ML estimates for known or invented materials (not first-principles results).

We ran ML-r²SCAN+rVV10 on the Ta(110)/NiGe(111) interface (remark: this method failed a lab check) and found that its ideal work of separation (W_sep) is 3.94 J/m2. When a neutral sodium-site vacancy in Na2NiSnTe3S (Cm, monoclinic) (Na-rich growth conditions) is calculated with ML-r2SCAN, the E_form is 2.20 eV. We ran ML-LDA on Li2ThN2 (P-3m1, trigonal) and found that its estimated energy band gap is 2.33 eV. We ran an ML model of a dielectric-dependent hybrid with spin–orbit coupling on β-Al0.25In0.5Ga1.25O3/β-Al0.5In0.5GaO3 on β-In0.25Ga1.75O3(010) (remark: this method failed a lab check) and found that its VBO (β-Al0.25In0.5Ga1.25O3 − β-Al0.5In0.5GaO3) is -0.06 eV. We ran ML-r²SCAN+rVV10 on amorphous Ta63Zr27Sc10 oxide (remark: a learned potential made the glass) and found that its dens. is 6.94 g/cc. We ran ML-r2SCAN on a dilute Bi solute in Rh (Fm-3m) and found that its enthalpy of solution from the pure element is 0.99 eV. When melt-quenched amorphous Sn-Ge-In-La-O (cation ratio Sn:Ge:In:La = 48:31:16:5) is calculated with ML-r²SCAN with HSE06's shift (remark: a learned potential made the glass; this method failed a lab check), the estimated Tauc gap is 2.74 eV. When melt-quenched amorphous (Y0.69La0.31)2O3 is calculated with ML-r2SCAN (remark: a learned potential made the glass), the ε(0) is 20.6. When a neutral oxygen-site vacancy in Ba6RhO2 (C2/m, monoclinic) (O-rich growth conditions) is calculated with ML-r2SCAN, the E_form is 5.70 eV. When the (100) surface of Ca2LaGeN (P4/mbm) is calculated with ML-RPBE, the DFT-RPBE NH3 adsorption energy is -0.54 eV. When RbMg4Mn6O15 (Im-3m, cubic) is calculated with ML-r2SCAN, the ΔEf is -2.34 eV/atom. We ran ML-PBEsol on BaSrNiWO6 (111) (F-43m, cubic) and found that its ionization energy is 4.39 eV.